(321) MgNi$_{12}$Pb$_3$ surface (Im$\bar{3}$m, No. 229) by ML-RPBE -> adsorption energy of O by RPBE -0.1 eV
(10$\bar{1}$0) Sc$_2$GeO surface (P6$_3$/mmc, No. 194) by ML-r2SCAN meta-GGA -> adsorption energy of O by r2SCAN -1.7 eV
(11$\bar{2}$0) Sr$_6$MnBi$_2$ surface (P$\bar{6}$2m, No. 189) by ML-RPBE -> adsorption energy of CH3 by RPBE 0.3 eV
(130) Ti$_4$MgN$_2$ surface (Cmcm, No. 63) by an ML model of the study of adsorption in HSE06+D4 (starting from r2SCAN's structures) -> adsorption energy of Cl by HSE06+D4 -3.0 eV
(100) Rb$_2$SnS$_3$ surface (C2/m, No. 12) by an ML model of the study of adsorption in HSE06+D4 (starting from r2SCAN+rVV10's structures) -> adsorption energy of CO by HSE06+D4 -0.2 eV
Cs3Hg2SnBi (P21/m), (111) surface by an ML model of the study of adsorption in HSE06 (starting from r2SCAN's structures) -> adsorption energy of O by HSE06 0.5 eV
Ho2Au3Si (P63/mmc), (11-20) surface by an ML model of the study of adsorption in HSE06+D4 (starting from r2SCAN's structures) -> adsorption energy of N by HSE06+D4 -1.3 eV
(3$\bar{2}$$\bar{1}$2) InMo$_6$S$_8$ Chevrel phase surface by ML-r2SCAN meta-GGA -> adsorption energy of CO by r2SCAN -1.2 eV
(151) YSc$_2$Ru surface (Cmcm, No. 63) by ML-RPBE -> adsorption energy of H by RPBE -0.9 eV
(0001) Li$_{12}$Zn$_7$Al$_2$ surface (P$\bar{3}$, No. 147) by ML-RPBE -> adsorption energy of N by RPBE -0.7 eV
Hf6TiSb2 (P-62m), (11-20) surface by ML-RPBE -> adsorption energy of N by RPBE -3.0 eV
(110) TiPt$_2$Al$_3$ surface (P4/mmm, No. 123) by an ML model of the study of adsorption in HSE06 (starting from r2SCAN's structures) -> adsorption energy of OH by HSE06 -1.4 eV
(201) ZrHf$_2$B$_2$ surface (P4/mbm, No. 127) by ML-r2SCAN meta-GGA -> adsorption energy of O by r2SCAN -3.5 eV
(01$\bar{1}$1) Ba$_8$Mn$_7$O$_{24}$ surface (P3m1, No. 156) by ML-RPBE -> adsorption energy of H by RPBE -1.5 eV
(100) rock-salt beryllium sulfide surface by ML-r2SCAN meta-GGA -> adsorption energy of NH3 by r2SCAN -1.1 eV
Th3Ni13B2 (P6/mmm), (11-21) surface by ML-BEEF-vdW, on RPBE's structures -> adsorption energy of O by BEEF-vdW -1.7 eV
Nd3InC (Pm-3m), (210) surface by ML-r2SCAN meta-GGA -> adsorption energy of Cl by r2SCAN -3.2 eV
(0001) Sr$_2$Pt$_2$Ga surface (P31m, No. 157) by ML-RPBE -> adsorption energy of O by RPBE -1.2 eV
Hf5Os6Ga2 (I4/mmm), (103) surface by ML-r2SCAN meta-GGA -> adsorption energy of OOH by r2SCAN 1.6 eV
Fe4Al2GeSi2 (P4/nmm), (001) surface by ML-RPBE -> adsorption energy of O by RPBE -0.3 eV
PdNiInSe (P21), (100) surface by ML-RPBE -> adsorption energy of CH3 by RPBE 1.1 eV
(011) Ca$_2$P$_2$O$_7$·H$_2$O surface (P2$_1$/c, No. 14) by an ML model of the study of adsorption in HSE06+D4 (starting from r2SCAN's structures) -> adsorption energy of CO by HSE06+D4 -0.3 eV
(10$\bar{1}$0) OsFe surface (P6$_3$/mmc, No. 194) by an ML model of the study of adsorption in HSE06+D4 (starting from r2SCAN's structures) -> adsorption energy of CO by HSE06+D4 -2.5 eV
(110) V$_2$CrRh surface (P4/mmm, No. 123) by ML-r2SCAN meta-GGA -> adsorption energy of O by r2SCAN -2.6 eV
Ni3Si4 (C2/m), (001) surface by ML-r2SCAN meta-GGA -> adsorption energy of CO by r2SCAN -1.0 eV
MgTiP2O8 (010) surface (C2/c) by ML-RPBE -> adsorption energy of CH3 by RPBE 1.0 eV
(10$\bar{1}$) Ta$_3$ZrN$_2$ surface (C2/m, No. 12) by ML-BEEF-vdW, on RPBE's structures -> adsorption energy of OOH by BEEF-vdW 1.7 eV
(0001) Ti$_6$Ru$_8$Sb$_3$ surface (P3m1, No. 156) by ML-BEEF-vdW, on RPBE's structures -> adsorption energy of CO by BEEF-vdW -1.8 eV
Ti8Bi2Sb (C2/m), (112) surface by ML-RPBE -> adsorption energy of H by RPBE -1.1 eV
Sc2MgN (P63/mmc), (0001) surface by ML-RPBE -> adsorption energy of O by RPBE -3.5 eV
(001) Pt$_3$Al$_2$Pd$_2$ surface (Immm, No. 71) by ML-RPBE -> adsorption energy of C by RPBE 3.1 eV
(0001) BaTi$_4$Br$_8$ surface (R$\bar{3}$m, No. 166) by ML-r2SCAN meta-GGA -> adsorption energy of N by r2SCAN -0.4 eV